Machine-learning estimates, not calculations

With ML-hybrid DFT (HSE06), we obtain for the Zn–S complex (Zn_Si–S_N) in sinoite (disilicon dinitride oxide) a pairing energy (neutral pair from neutral constituents, energy released on pairing) of 6.01 eV.
Calculations on the Na–La complex (Na_Zn–La_Zn) in monoclinic IGZO (InGaZnO4) (space group #10) (an ordered alloy) with ML-estimated hybrid DFT (HSE06) yield a pairing energy ((La_Zn–Na_Zn)× from La_Zn• + Na_Zn′, energy released on pairing) of 0.43 eV.
With ML-hybrid DFT (HSE06), we obtain for the vacancy–Al complex (V_Zr–Al_Zr) in monoclinic HZO (HfZrO4) (space group #7) (an ordered alloy) a pairing energy ((Al_Zr–V_Zr)× from Al_Zr× + V_Zr×, energy released on pairing) of 1.13 eV.
With ML-estimated hybrid DFT (HSE06), we obtain for the K–Li complex (K_i–Li_Ga) in wurtzite gallium nitride (space group #186) a pairing energy (n-type limit, E_F = E_c, energy released on pairing) of 1.71 eV.
Calculations on the N–S complex (N_i–S_O) in cubic indium oxide with estimated hybrid DFT (HSE06) (remark: shallow levels aren't counted) yield a (+1/-1) defect level above the top of the valence band of 2.24 eV.
Calculations on the Na–Cl complex (Na_i–Cl_O) in hafnon (hafnium silicate) with estimated hybrid DFT (HSE06) yield a pairing energy (p-type limit, E_F = E_v, energy released on pairing) of -0.25 eV.
Calculations on the Na–F complex (Na_i–F_C) in 4H-silicon carbide with ML-hybrid DFT (HSE06) yield a pairing energy (n-type limit, E_F = E_c, energy released on pairing) of 1.84 eV.
Calculations on N on C's site next to interstitial Co in C (space group Fd-3m) with surrogate hybrid DFT (HSE06) yield a pairing energy ((N_C–Co_i)× from N_C× + Co_i×, energy released on pairing) of 2.88 eV.
Calculations on the vacancy–Ga complex (V_Zr–Ga_Zr) in monoclinic zirconia with surrogate hybrid DFT (HSE06) yield a pairing energy (neutral pair from neutral constituents, energy released on pairing) of 1.01 eV.
With ML-hybrid DFT (HSE06), we obtain for the vacancy–C complex (V_O–C_Ga) in beta-gallium oxide (remark: shallow levels aren't counted) a (+3/+1) defect level below the bottom of the conduction band of 1.31 eV.
Calculations on the Lu–Al complex (Lu_Hf–Al_Hf) in monoclinic hafnium oxide (space group #14) with estimated hybrid DFT (HSE06) yield a pairing energy ((Al_Hf–Lu_Hf)′′ from Al_Hf′ + Lu_Hf′, energy released on pairing) of -0.01 eV.
With ML-hybrid DFT (HSE06), we obtain for the vanadium interstitial complexed with an O-for-Ge substitution in zinc-blende GeSi (an ordered alloy) a pairing energy ((O_Ge–vanadium_i)• from O_Ge× + vanadium_i•, energy released on pairing) of 1.69 eV.
With estimated hybrid DFT (HSE06), we obtain for the Y–La complex (Y_Ge–La_Ge) in alpha-quartz germanium dioxide a pairing energy ((La_Ge–Y_Ge)′ from La_Ge× + Y_Ge′, energy released on pairing) of 0.85 eV.
Calculations on the Se–C complex (Se_S–C_S) in sphalerite (zinc sulfide) with ML-estimated hybrid DFT (HSE06) yield a pairing energy ((C_S–Se_S)′′ from C_S′′ + Se_S×, energy released on pairing) of 0.19 eV.
Calculations on Cl on O's site next to Sn on Al's site in alpha-Al2O3 (space group R-3c) with surrogate hybrid DFT (HSE06) yield a pairing energy ((Cl_O–Sn_Al)× from Cl_O• + Sn_Al′, energy released on pairing) of 0.99 eV.
With estimated hybrid DFT (HSE06), we obtain for the Li–Y complex (Li_i–Y_Si) in beta-silicon nitride (space group #176) (remark: shallow levels aren't counted) a (0/-2) defect level below the bottom of the conduction band of 0.62 eV.
Calculations on the Sc–Br complex (Sc_Cd–Br_Te) in zinc-blende cadmium telluride with surrogate hybrid DFT (HSE06) yield a pairing energy (neutral pair from neutral constituents, energy released on pairing) of 0.02 eV.
Calculations on the Cu–Be complex (Cu_W–Be_W) in 2H-tungsten diselenide with ML-estimated hybrid DFT (HSE06) (remark: shallow levels aren't counted) yield a (-1/-2) defect level above the top of the valence band of 0.79 eV.
Calculations on the Na–Ca complex (Na_Mo–Ca_Mo) in 2H-molybdenum disulfide (space group #194) with ML-predicted hybrid DFT (HSE06) (remark: shallow levels aren't counted) yield a (-1/-2) defect level below the bottom of the conduction band of 0.56 eV.
With ML-hybrid DFT (HSE06), we obtain for Ag on Si's site next to Zn on Si's site in diamond cubic Si (space group Fd-3m) (remark: shallow levels aren't counted) a (0/-1) defect level below the bottom of the conduction band of 0.72 eV.
With ML-hybrid DFT (HSE06), we obtain for the vacancy–C complex (V_O–C_O) in rutile (titanium dioxide) (remark: shallow levels aren't counted) a (+8/+6) defect level below the bottom of the conduction band of 1.5 eV.
With ML-hybrid DFT (HSE06), we obtain for the Zr–N complex (Zr_Al–N_O) in rhombohedral perovskite lanthanum aluminate (remark: shallow levels aren't counted) a (+4/+2) defect level above the top of the valence band of 1.05 eV.
With estimated hybrid DFT (HSE06), we obtain for the Zr–Ba complex (Zr_La–Ba_La) in hexagonal lanthanum oxide a pairing energy ((Ba_La–Zr_La)′′ from Ba_La′ + Zr_La′, energy released on pairing) of 0.18 eV.
Calculations on the Li–In complex (Li_Sn–In_Sn) in α-tin monoxide (space group #129) with estimated hybrid DFT (HSE06) yield a pairing energy (p-type limit, E_F = E_v, energy released on pairing) of 0.18 eV.
Calculations on the H–Br complex (H_i–Br_N) in hexagonal boron nitride with surrogate hybrid DFT (HSE06) yield a pairing energy (n-type limit, E_F = E_c, energy released on pairing) of 0.68 eV.
Calculations on Sn on Sc's site next to Sn on Sc's site in cubic Sc2O3 (space group Ia-3) with ML-hybrid DFT (HSE06) yield a pairing energy ((Sn_Sc–Sn_Sc)× from Sn_Sc′ + Sn_Sc•, energy released on pairing) of 0.41 eV.
Calculations on the Si–C complex (Si_O–C_Be) in wurtzite beryllium oxide (space group #186) with estimated hybrid DFT (HSE06) (remark: shallow levels aren't counted) yield a (+2/+1) defect level above the top of the valence band of 2.91 eV.
Calculations on the Mo–As complex (Mo_Al–As_N) in w-aluminum nitride with estimated hybrid DFT (HSE06) yield a pairing energy (neutral pair from neutral constituents, energy released on pairing) of 0.81 eV.
Calculations on the Sc–Li complex (Sc_Ce–Li_Ce) in ceria (CeO2) (space group #225) with ML-estimated hybrid DFT (HSE06) (remark: shallow levels aren't counted) yield a (-1/-2) defect level below the bottom of the conduction band of 2.31 eV.
With ML-hybrid DFT (HSE06), we obtain for interstitial Cu next to interstitial Cu in alpha-quartz SiO2 (space group P3221) (remark: shallow levels aren't counted) a (0/-2) defect level above the top of the valence band of 7.12 eV.
Calculations on the Sb–Re complex (Sb_Ge–Re_Ge) in diamond-cubic germanium (space group #227) with estimated hybrid DFT (HSE06) yield a pairing energy ((Re_Ge–Sb_Ge)•• from Re_Ge• + Sb_Ge•, energy released on pairing) of 0.03 eV.
Calculations on migration of the Sb interstitial in cuprite cuprous oxide (charge state +3) with ML-DFT (r2SCAN) yield a migration barrier of 0.84 eV.